A fitted model's guesses for known or invented materials

At the ML-r2SCAN+rVV10 level, Pa-3 PdAs2(100) on P21/m HfS3(001) (remark: this method failed a lab check) shows an ideal work of separation (W_sep) of 0.28 J/m2.
At the ML-DD-RSH-CAM level, N vacancy in As(N3)2 in P21/c (remark: further charges may be stable) shows an acceptor ionization energy (-/0) of 4.07 eV.
According to ML-r2SCAN+rVV10, glassy In2O3-La2O3-Ga2O3-ZnO (molar ratio 76.7:9.7:7.8:5.8) (remark: a learned potential made the glass) has a dens. of 6.67 g/cm^3.
According to ML-PBEsol, the Zr8CoNi5Pd3Bi8 (10-11) surface in R3m, rhombohedral has a surface energy σ of 1.49 J/m2.
According to ML-HSE06, the (0001) surface of RbTmS2 in R-3m (from the bulk band edges) (remark: 4f levels left out) has an ionization energy of 2.04 eV.
At the ML-r²SCAN level, La4Au3O4Cl in P1, triclinic shows an electron band mass of 0.67 m_e.
According to ML-GW (G₀W₀@r2SCAN), Mg2Be3Pd5W10O40 in C2/c has an estimated electronic band gap of 2.51 eV.
At the ML model of the study of adsorption in HSE06 (starting from r2SCAN's structures) level, the ReTi3N4 (10-10) surface in P6_3/mmc, hexagonal shows a HSE06-calculated hydrogen adsorption energy ΔE_H of -1.05 eV.
At the ML-r2SCAN+rVV10 with HSE06 band edges level, GaP(110) covered by Cu2CdSiS4(010) shows a valence band offset ΔEv (positive if lower in the substrate) of -0.34 eV.
At the ML-r2SCAN+rVV10 level, Pm-3m RuAl(100) on Cmc21 K2S3(100) (remark: this method failed a lab check) shows an ideal work of separation (W_sep) of 3.08 J/m2.
At the ML-HSE06 level, glassy Al2O3-SiO2-Ta2O5-Sc2O3 (molar ratio 41.7:48.5:6.8:3) (remark: a learned potential made the glass) shows an estimated band gap Eg including band-tail states of 5.33 eV.
At the ML-r2SCAN+U level, Zn3CoGa8O16 in P-4m2, tetragonal (absolute temperature 300 K) shows an isotopically pure κph of 24.3 W/m·K.
According to ML-r²SCAN, the SrBeP (0001) surface in P6_3/mmc, hexagonal has a surface energy σ of 0.96 J/m2.
According to ML-r2SCAN+rVV10, glassy SnO2-GeO2-Y2O3 (molar ratio 84.4:11.5:4.2) (remark: a learned potential made the glass) has a Young modulus of 121 GPa.
According to ML-r2SCAN with hybrid band edges, amorphous Tm2O3 on 4H-SiC (remark: a learned potential made the glass; this method failed a lab check; 4f levels left out) has a conduction band offset (insulator relative to the semiconductor) of -0.08 eV.
According to ML-r²SCAN, ordered Hf0.6Zr0.4VAu4 in P4/mmm, tetragonal has a plasma energy of 2.58 eV.
According to ML-r²SCAN, NiTh in Fmm2, orthorhombic has an enthalpy of formation of -0.36 eV per atom.
According to ML-HSE06, the TlMgGaF6 (010) surface in Imma, orthorhombic (from the bulk band edges) has an ionization energy of 8.84 eV.
At the ML-r2SCAN+rVV10 level, glassy HfO2-Y2O3-TiO2 (molar ratio 52.7:19.8:27.5) (remark: a learned potential made the glass) shows a formation energy relative to the pure elements of -3.72 eV per atom.
According to ML-r2SCAN+rVV10 with HSE06 band edges, GaSb(110) covered by LiAlGe(110) has a valence band offset ΔEv (positive if lower in the substrate) of 0.31 eV.
At the ML-r²SCAN level, the CaSr2Ga6 (11-21) surface in P6/mmm, hexagonal shows a r²SCAN adsorption energy of H of -0.51 eV.
According to ML-r²SCAN, glassy B0.54Al0.46O0.95N0.37 (remark: a learned potential made the glass) has a dielectric constant κ (static) of 6.57.
At the ML-r2SCAN with HSE06 band edges level, boron incorporated on the germanium sublattice (B_{Ge}) in Li2MgGe in P-43m, cubic (Δμ at the growth limit of lowest defect ΔHf) (remark: further charges may be stable) shows a midgap formation energy of 1.74 eV.
At the ML-r2SCAN+rVV10 level, glassy As51Se34Zn15 (remark: a learned potential made the glass) shows a dens. of 4.71 g/cm^3.